Estimates for ideal, clean interfaces

1. P6/mmm MgB2(0001) on F-43m ZnSe(110): surrogate r2SCAN+rVV10 (remark: this method failed a lab check: work of separation) separation work 1.2 J/m^2
2. hexagonal osmium(101̄0) on a hexagonal dihafnium sulfide (101̄2) substrate: surrogate r2SCAN+rVV10 separation work 4.8 J/m^2
3. rhenium(0001)/TaN-terminated ε-Fe2N-structured ditantalum nitride (112̄1): surrogate r2SCAN+rVV10 (remark: this method has passed no lab check, and failed one on pairs that react) ideal work of separation (W_sep) 4.7 J/m^2
4. orthorhombic zirconium monogermanide (110) on a rhombohedral RbNdS₂(101̄1) substrate: surrogate r2SCAN+rVV10 (remark: this method failed a lab check: work of separation) separation work 0.7 J/m^2
5. cubic Co₂MnAl(111) on a cubic beryllium telluride (111)A substrate: surrogate r2SCAN+rVV10 (remark: this method failed a lab check: work of separation) separation work 2.4 J/m^2
6. cubic SmRh(111) on a hexagonal zinc sulfide (0001)A [4H polytype] substrate: surrogate r2SCAN+rVV10 (remark: this method failed a lab check: work of separation) separation work 2.2 J/m^2
7. rhombohedral Zr₃O(0001) on a cubic TmAu(110) substrate: surrogate r2SCAN+rVV10 separation work 3 J/m^2
8. tetragonal magnesium germanium phosphide (100) on an orthorhombic iron diarsenide (001) substrate: surrogate r2SCAN+rVV10 separation work 1.7 J/m^2
9. P63/mmc Sr(10-11) on Im-3m V(100): surrogate r2SCAN+rVV10 separation work 1.4 J/m^2
10. orthorhombic zinc chloride (010) on a tetragonal iron trigallide (001) substrate: surrogate r2SCAN+rVV10 separation work 1.1 J/m^2
11. tetragonal PdHg(101) on a monoclinic bismuth dioxide (100) substrate: surrogate r2SCAN+rVV10 (remark: this method failed a lab check: work of separation) separation work 0.8 J/m^2
12. iridium(001)/Si-terminated W5Si3-structured pentamolybdenum trisilicide (110): surrogate r2SCAN+rVV10 (remark: this method has passed no lab check, and failed one on pairs that react) ideal work of separation (W_sep) 4.8 J/m^2
13. I4/mcm W5Si3(110) on Fd-3m SrPd2(111): surrogate r2SCAN+rVV10 separation work 2.4 J/m^2
14. P4/mmm TiAl(101) on P3121 GeO2(10-11): surrogate r2SCAN+rVV10 (remark: this method failed a lab check: work of separation) separation work 2.7 J/m^2
15. P63/mmc TiSe(10-10) on P63/mmc Ti2AlN(0001): surrogate r2SCAN+rVV10 separation work 2.9 J/m^2
16. hexagonal chromium aluminum carbide (101̄0) on a hexagonal Y₅Ge₃(101̄0) substrate: surrogate r2SCAN+rVV10 separation work 2.1 J/m^2